formula	space group	functional	remark	predicted band gap with spin-orbit coupling [eV]
TlY2Cl7	P-1	ML-r²SCAN+rVV10	-	4.45
PbLa2S4	I-42d	ML-r2SCAN meta-GGA	-	2.19
Tl2Se (thallous selenide)	P31m	ML-r2SCAN meta-GGA	-	0.62
TbTaTe2	P63/mmc	ML-r²SCAN+rVV10	4f levels left out	0.00
HfScMg2Au4	R-3m	ML-r2SCAN meta-GGA	-	0.00
K2HF	R-3m	ML-HSE06 hybrid DFT	-	5.12
ScH2Br3	P63/mmc	ML-r²SCAN+rVV10	-	1.96
CsRh(CO3)2	C2/c	ML-r2SCAN meta-GGA	-	1.79